Estimates for ideal, clean interfaces

ML-r2SCAN+rVV10 run on Pnma Ni2Si(001) on Pm-3m VTc(111) finished: interface separation energy = 4.95 J/m^2
ML-r2SCAN+rVV10 run on Pmmn RuB2 (001) on Fm-3m Rb2O (110) (remark: this method failed a lab check: work of separation) finished: interface separation energy = 1.73 J/m^2
ML-r2SCAN+rVV10 run on Fm-3m Pb(111) on I41/amd Mo2N(001) finished: interface separation energy = 1.84 J/m^2
ML-r2SCAN+rVV10 run on Pnma PtGe(001) on Pnma ZrGe(110) finished: interface separation energy = 2.19 J/m^2
ML-r2SCAN+rVV10 run on C2/c BiVO4 (010) on Fd-3m MgSc2S4 (100) finished: interface separation energy = 0.98 J/m^2
ML-r2SCAN+rVV10 run on P-3m1 Ti2O(10-10) on P21/c MoO2(10-1) finished: interface separation energy = 4.9 J/m^2
ML-r2SCAN+rVV10 run on I41/amd YSi2(103) on P4/nmm SmSF(001) (remark: this method failed a lab check: work of separation) finished: interface separation energy = 0.83 J/m^2
ML-r2SCAN+rVV10 run on P6_3/mcm Sc5Ge3 (0001) on P6_3/mmc NiSb (10-10) finished: interface separation energy = 2.29 J/m^2
ML-r2SCAN+rVV10 run on P63/mmc Tm(0001) on Fm-3m YB12(111) finished: interface separation energy = 4.84 J/m^2
ML-r2SCAN+rVV10 run on Pn-3m Ag2O (110) on F-43m ZnSe (110) finished: interface separation energy = 1.13 J/m^2
ML-r2SCAN+rVV10 run on I4_1/amd YSi2 (103) on Im-3m W (110) finished: interface separation energy = 3.7 J/m^2
ML-r2SCAN+rVV10 run on Pm-3m YPt3 (100) on Cmc2_1 BaZnF4 (010) (remark: this method failed a lab check: work of separation) finished: interface separation energy = 0.74 J/m^2
ML-r2SCAN+rVV10 run on P-3m1 Pr2O2Se (0001) on Fm-3m Rb2PbCl6 (111) finished: interface separation energy = 1.34 J/m^2
ML-r2SCAN+rVV10 run on P4_2/n Hf3Ge (110) on Im-3m W (110) finished: interface separation energy = 5.05 J/m^2
ML-r2SCAN+rVV10 run on I4/mcm CoSn2(110) on P-3m1 CaI2(0001) (remark: this method failed a lab check: work of separation) finished: interface separation energy = 0.26 J/m^2
ML-r2SCAN+rVV10 run on P6/mmm YSi2(10-11) on I41md NbAs(101) finished: interface separation energy = 2.02 J/m^2
ML-r2SCAN+rVV10 run on P21212 Pd7Se4(110) on Pmmn RuB2(110) finished: interface separation energy = 2.69 J/m^2
ML-r2SCAN+rVV10 run on Cmcm NiB(010) on P4/mmm NbIr(110) finished: interface separation energy = 4.31 J/m^2
ML-r2SCAN+rVV10 run on Pnnm RuAs2(001) on P6322 CaTa4O11(11-20) finished: interface separation energy = 1.18 J/m^2
ML-r2SCAN+rVV10 run on P21/m ZrTe3(10-1) on P4/mmm MnPd(101) finished: interface separation energy = 1.83 J/m^2
ML-r2SCAN+rVV10 run on P6/mmm FeSn(10-10) on I4/mcm Ta5Ge3(110) finished: interface separation energy = 3.01 J/m^2
ML-r2SCAN+rVV10 run on P-3m1 SiTe2 (0001) on Fm-3m SrCl2 (111) (remark: this method failed a lab check: work of separation) finished: interface separation energy = 0.16 J/m^2
ML-r2SCAN+rVV10 run on C2/m SrBi2O4(100) on Pmmm KAuO2(010) finished: interface separation energy = 0.21 J/m^2
ML-r2SCAN+rVV10 run on Fm-3m PtSn2 (110) on Fm-3m La (111) finished: interface separation energy = 2.4 J/m^2